Output of a DFT surrogate for materials that may not exist (not calculations).

When a nitrogen self-interstitial in orthorhombic Be4Ge4N7O (space group #33) is calculated with ML-r2SCAN with HSE06 band edges (remark: further charges may be stable), the transition level above valence band (+1/0) is 1.13 eV.
We ran ML-r2SCAN with HSE06 band edges on interstitial F in KHfF5 (space group Cmce) (remark: further charges may be stable) and found that its transition level above valence band (+1/0) is 1.12 eV.
When magnesium-site vanadium in tetragonal silver magnesium aluminum selenide (AgMg2AlSe4) (space group #121) is calculated with ML-r2SCAN with HSE06 band edges (remark: further charges may be stable), the transition level above valence band (+1/0) is 1.46 eV.
When barium-site lanthanum in orthorhombic Ba2BrN3 (space group #64) is calculated with ML-r2SCAN with HSE06 band edges (remark: further charges may be stable), the transition level above valence band (+1/0) is 2.08 eV.
We ran ML-HSE on Br on S's site in TiS3 (space group P21/m) (remark: further charges may be stable) and found that its transition level above valence band (+1/0) is 0.99 eV.
When a selenium self-interstitial in tetragonal copper gallium selenide (CuGaSe2) (space group #122) is calculated with ML-HSE (remark: further charges may be stable), the transition level above valence band (+1/0) is 0.13 eV.
We ran ML-HSE on Se on P's site in Na2MgCdP2 (space group P3m1) (remark: further charges may be stable) and found that its transition level above valence band (+1/0) is 1.45 eV.
When oxygen-site bromine in tetragonal barium strontium oxide (Ba4SrO5) (space group #87) is calculated with ML-HSE (remark: further charges may be stable), the transition level above valence band (+1/0) is 3.49 eV.
When Li on Ca's site in BaCa2Si3O9 (space group P-1) is calculated with ML-r2SCAN with HSE06 band edges (remark: further charges may be stable), the transition level above valence band (+1/0) is 0.64 eV.
We ran ML-r2SCAN with HSE06 band edges on selenium-site iodine in tetragonal Y2Hf2O5Se2 (space group #139) (remark: further charges may be stable) and found that its transition level above valence band (+1/0) is 2.94 eV.
When selenium-site sulfur in trigonal thallium platinum selenide (TlPt2Se3) (space group #164) is calculated with ML-HSE (remark: further charges may be stable), the transition level above valence band (+1/0) is 0.01 eV.
We ran ML-DD-RSH-CAM on hydrogen in an interstitial position in triclinic silver molybdenum oxide (Ag6Mo10O33) (space group #2) (remark: further charges may be stable) and found that its transition level above valence band (+1/0) is 2.54 eV.
We ran ML-r2SCAN with HSE06 band edges on a selenium self-interstitial in rhombohedral Be2SeO (space group #160) (remark: further charges may be stable) and found that its transition level above valence band (+1/0) is 0.95 eV.
When selenium-site bromine in orthorhombic scandium selenide (Sc2Se3) (space group #70) is calculated with ML-HSE (remark: further charges may be stable), the transition level above valence band (+1/0) is 1.45 eV.
We ran ML-r2SCAN with HSE06 band edges on calcium-site scandium in PbCl2-type CaF2 (remark: further charges may be stable) and found that its transition level above valence band (+1/0) is 7.96 eV.
When arsenic-site selenium in cubic tantalum ruthenium arsenide (TaRuAs) (space group #216) is calculated with ML-DD-RSH-CAM (remark: further charges may be stable), the transition level above valence band (+1/0) is 1.26 eV.
When antisite vanadium on the gadolinium sublattice in orthorhombic gadolinium vanadium oxide (GdVO4) (space group #60) is calculated with ML-HSE (remark: further charges may be stable), the transition level above valence band (+1/0) is 2.21 eV.
When Ba on Cs's site in Cs2K2BeP2 (space group R-3m) is calculated with ML-r2SCAN with HSE06 band edges (remark: further charges may be stable), the transition level above valence band (+1/0) is 1.78 eV.
When W on Sb's site in BaSb2O6 (space group P-31m) is calculated with ML-HSE (remark: further charges may be stable), the transition level above valence band (+1/0) is 3.59 eV.
We ran ML-HSE on a vanadium self-interstitial in triclinic UV2O7(SeO3) (space group #2) (remark: further charges may be stable) and found that its transition level above valence band (+1/0) is 2.50 eV.
We ran ML-HSE on hydrogen in an interstitial position in tetragonal silver technetium oxide (AgTcO4) (space group #88) (remark: further charges may be stable) and found that its transition level above valence band (+1/0) is 1.74 eV.
When a vacancy on the oxygen sublattice in orthorhombic barium cadmium oxide (Ba3Cd4O7) (space group #71) is calculated with ML-HSE (remark: further charges may be stable), the transition level above valence band (+1/0) is 1.66 eV.
We ran ML-HSE on W on Ta's site in Li5TaO5 (space group C2/m) (remark: further charges may be stable) and found that its transition level above valence band (+1/0) is 3.61 eV.
When an oxygen self-interstitial in monoclinic LiSbO3 (space group #12) is calculated with ML-DD-RSH-CAM (remark: further charges may be stable), the transition level above valence band (+1/0) is 3.24 eV.